Machine-learning estimates, not calculations

* wurtzite GaN (space group P63mc), C on N's site next to F on N's site: estimated HSE06 pair binding energy (isolated defects minus complex) for C_N^{1-} + F_N^{0} → (C_N-F_N)^{1-} 0.42 eV
* cubic ZnSe, Li interstitial defect next to B replacing Zn: surrogate HSE06 pair binding energy (isolated defects minus complex) for Fermi energy at the conduction band edge 0.79 eV
* diamond cubic silicon (space group Fd-3m), boron–beryllium defect pair (BSi–BeSi): ML-predicted HSE06 pair binding energy (isolated defects minus complex) for B_Si^{1-} + Be_Si^{2-} + h⁺ → (B_Si-Be_Si)^{2-} -0.48 eV
* bixbyite indium(III) oxide (space group Ia-3), beryllium–lithium defect pair (BeIn–LiIn): surrogate HSE06 pair binding energy (isolated defects minus complex) for Be_In^{1+} + Li_In^{1+} → (Be_In-Li_In)^{2+} 0.95 eV
* 4H-silicon carbide, sulfur–scandium defect pair (SC–ScC): ML-HSE06 pair binding energy (isolated defects minus complex) for neutral pair from neutral constituents 1.83 eV
* diamond-cubic germanium (space group Fd-3m), vacancy–carbon defect pair (Va_Ge–C_i): estimated HSE06 pair binding energy (isolated defects minus complex) for Va_Ge^{2-} + C_i^{0} → (Va_Ge-C_i)^{2-} 2.38 eV
* wurtzite aluminum nitride, chlorine–scandium defect pair (ClN–ScAl): estimated HSE06 pair binding energy (isolated defects minus complex) for Cl_N^{0} + Sc_Al^{0} → (Cl_N-Sc_Al)^{0} 0.51 eV
* zinc blende gallium arsenide, hafnium–tungsten defect pair (HfGa–WGa): estimated HSE06 pair binding energy (isolated defects minus complex) for Hf_Ga^{1+} + W_Ga^{2+} → (Hf_Ga-W_Ga)^{3+} -0.49 eV